Machine-learning estimates for possibly hypothetical materials:

We ran ML-HSE06 + spin-orbit coupling on AlAs/In0.4375Al0.3125Ga0.25As0.25P0.75 on GaAs(001) (remark: this method failed a lab check) and found that its electron barrier from the first layer into the second is 0.16 eV.

We ran ML-DFT (r2SCAN) on Ti$_{17}$Zn$_{18}$SnB$_{18}$ [P1, No. 1] and found that its bulk modulus is 149 GPa.

We ran ML-DFT (r2SCAN) on the (100) surface of Ba2TmTaO6 [Imm2] and found that its surface energy is 1.25 J/m2.

We ran ML-r²SCAN+rVV10 on Ca (001)/MoB (110) (remark: this method failed a lab check) and found that its work of separation is 2.19 J/m².